Rough figures, taken from calculations and perturbed at random.

The approximate HSE06 functional places the binding energy (positive if they attract) (Fermi level at the valence band's top) for Mg on Al's site next to Mg on Al's site in wurtzite AlN (P63mc) at about 0.3 eV.
The approximate r2SCAN value of the binding energy (positive if they attract) (Ga_Ti(-1) + Nb_Ti(+1) → Ga_Ti–Nb_Ti(0)) for niobium incorporated on the titanium sublattice neighboring gallium incorporated on the titanium sublattice in rutile titania (P42/mnm) (remark: sensitive to the host's soft mode) is -0.08 eV.
[approximate HSE06] The binding energy (positive if they attract) (Fermi level at mid-gap) for an oxygen monovacancy neighboring gallium incorporated on the magnesium sublattice in periclase (magnesia) is about 0.70 eV.
Density functional theory with approximate HSE06 puts the binding energy (positive if they attract) (Mg_Ga(-1) + Zn_Ga(-1) → Mg_Ga–Zn_Ga(-2)) for zinc incorporated on the gallium sublattice neighboring magnesium incorporated on the gallium sublattice in β-gallium(III) oxide at about -0.17 eV.
With the approximate HSE06 functional, the binding energy (positive if they attract) (Fermi level at the conduction band's bottom) for germanium incorporated on the yttrium sublattice neighboring fluorine incorporated on the oxygen sublattice in cubic yttria (Ia-3) (remark: some electrons of F_O–Ge_Y(-4) may be the host's own; the host may rearrange around F_O–Ge_Y(-4); some electrons of Ge_Y(-3) may be the host's own) works out to 0.59 eV.
Within approximate HSE06, the binding energy (positive if they attract) (Fermi level at the conduction band's bottom) for a fluorine interstitial neighboring zirconium incorporated on the hafnium sublattice in monoclinic hafnia (remark: Zr_Hf–F_i can rearrange into a lower defect; F_i can rearrange into a lower defect) comes to 0.09 eV.
Within approximate HSE06, the binding energy (positive if they attract) (C_N(-1) + v_N(+1) → C_N–v_N(0)) for C on N's site next to a vacancy of N in h-BN (P63/mmc) (remark: C_N–v_N(0) has rearranged away from the named sites) comes to 2.33 eV.
In this work, the binding energy (positive if they attract) (Fermi level at mid-gap) for a hydrogen interstitial neighboring aluminum incorporated on the silicon sublattice in zircon (ZrSiO4) at the approximate HSE06 level is 1.12 eV.
Property: binding energy (positive if they attract) (Al_Mg(+1) + F_O(+1) → Al_Mg–F_O(+2)); system: fluorine incorporated on the oxygen sublattice neighboring aluminum incorporated on the magnesium sublattice in magnesia (MgO) (Fm-3m); approximate HSE06 value: -0.6 eV.
The approximate PBE0 result for the binding energy (positive if they attract) (N_B(0) + v_B(-3) → N_B–v_B(-3)) of a boron monovacancy neighboring a nitrogen-on-boron antisite defect in hexagonal boron nitride (remark: the host may rearrange around N_B–v_B(-3); N_B–v_B(-3) may not be converged; v_B(-3) may not be converged; v_B can rearrange into a lower defect) is 1.17 eV.
The approximate r2SCAN value of the binding energy (positive if they attract) (La_Zr(-1) + v_O(+2) → La_Zr–v_O(+1)) for an oxygen monovacancy neighboring lanthanum incorporated on the zirconium sublattice in monoclinic zirconium dioxide (P21/c) is about 1.2 eV.
If approximate r2SCAN is used for Ga on Si's site next to Sc on Si's site in 4H-SiC (P63mc), the resulting binding energy (positive if they attract) (Ga_Si(-1) + Sc_Si(-1) → Ga_Si–Sc_Si(-2)) is -0.58 eV.
Question: For lanthanum incorporated on the aluminum sublattice neighboring germanium incorporated on the aluminum sublattice in alpha-aluminum oxide (R-3c), what is the binding energy (positive if they attract) (Ge_Al(+1) + La_Al(+2) → Ge_Al–La_Al(+3)) in approximate HSE06? Answer: about -0.27 eV.
Approximate r2SCAN predicts the binding energy (positive if they attract) (Ca_Al(-1) + Si_Al(+1) → Ca_Al–Si_Al(0)) for silicon incorporated on the aluminum sublattice neighboring calcium incorporated on the aluminum sublattice in wurtzite aluminum nitride to be about 0.6 eV.
Our approximate PBE0 estimate of the binding energy (positive if they attract) (Ga_Al(0) + v_Al(0) → Ga_Al–v_Al(0)) for an aluminum monovacancy neighboring gallium incorporated on the aluminum sublattice in corundum (aluminum oxide) (remark: Ga_Al–v_Al can rearrange into a lower defect; v_Al can rearrange into a lower defect) is -0.13 eV.
